Neither calculated nor measured, every value below is a machine-learned model's estimate of what the named method would find. Some random noise has been added.

With exchange and correlation described by estimated r2SCAN meta-GGA, the dopant segregation energy (best interface site relative to the semiconductor interior, negative if the interface is preferred) for the ScGa/SiGe(110) heterointerface hosting the Fe_i defect (remark: an idealized interface) is about -2.9 eV.
Next is an interstitial Mo atom at the interface between Tm (hcp) and SiGe(100) (remark: an idealized interface), where estimated r2SCAN meta-GGA puts the segregation energy (dopant energy at the best interface site minus that inside the semiconductor) at -1.55 eV.
In this work, the segregation energy (final minus initial energy as the dopant leaves the semiconductor interior for the best interface site) for Cu at an interstitial site at the buried interface of Ba-covered Si(100) (remark: an idealized interface) at the estimated r2SCAN meta-GGA level is about -1.5 eV.
In the case of the Fe interstitial at an interface site in the HfO2/Si3Ge(001) stack (remark: an idealized interface; a learned potential made the glass), the energy of segregation (dopant at the optimal interface site minus dopant in the semiconductor) from estimated r2SCAN meta-GGA is about 0.39 eV.
The estimated r2SCAN meta-GGA result for the interfacial segregation energy (energy at the preferred interface site, taking the semiconductor interior as zero) of the Mo3Ge/Si(110) interface with one Sb atom in place of a host Si atom (remark: an idealized interface) is -1.2 eV.
